Task: estimate the ML-r²SCAN result for Nb3LiRu (space group Cmcm, #63).
Answer: density of states at the Fermi level 0.509 per eV per atom

Q: What does ML-r²SCAN give for SiCuSb2 (space group P-3m1, #164)?
A: The density of states at the Fermi level is 0.381 per eV per atom.